{"compound": "Mn2SnSiSe4", "space_group": "Pmn21", "system": "Mn vacancy, in the growth that favours it most", "method": "ML-r2SCAN with HSE06 band edges", "remark": "further charges may be stable", "formation energy with the Fermi level at midgap [eV]": 0.30}
{"compound": "Zn5SeS4", "space_group": "I-4m2", "system": "As on Se's site, in the growth that favours it most", "method": "ML-r2SCAN with HSE06 band edges", "remark": "further charges may be stable", "formation energy with the Fermi level at midgap [eV]": 0.53}
{"compound": "indium phosphide", "space_group": "F-43m", "system": "Ge atom occupying an In lattice site, at the allowed chemical potentials that minimize its formation energy", "method": "ML-r2SCAN+rVV10 with HSE06 band edges", "remark": "further charges may be stable", "formation energy with the Fermi level at midgap [eV]": 0.16}
{"compound": "ScTaO4", "space_group": "P2/c", "system": "Sn on Sc's site", "method": "an ML model of the study of a defect (r2SCAN, against HSE06's band edges)", "remark": "further charges may be stable", "defect formation energy E_f (EF at midgap, most favorable chemical potentials) [eV]": -0.58}
{"compound": "lutetium gallium garnet", "space_group": "Ia-3d", "system": "H interstitial, at the allowed chemical potentials that minimize its formation energy", "method": "ML-r2SCAN with HSE06 band edges", "remark": "further charges may be stable", "formation energy with the Fermi level at midgap [eV]": 0.67}
{"compound": "BiIn3N4", "space_group": "Pmn21", "system": "N on Bi's site, in the growth that favours it most", "method": "ML-r2SCAN with HSE06 band edges", "remark": "further charges may be stable", "formation energy with the Fermi level at midgap [eV]": 3.79}
{"compound": "magnesium scandium selenide", "space_group": "Fd-3m", "system": "H interstitial, at the allowed chemical potentials that minimize its formation energy", "method": "ML-r2SCAN with HSE06 band edges", "remark": "further charges may be stable", "formation energy with the Fermi level at midgap [eV]": 1.61}
{"compound": "CuInGeSe4", "space_group": "I-4", "system": "interstitial O, in the growth that favours it most", "method": "ML-r2SCAN+rVV10 with HSE06 band edges", "remark": "further charges may be stable", "formation energy with the Fermi level at midgap [eV]": 1.69}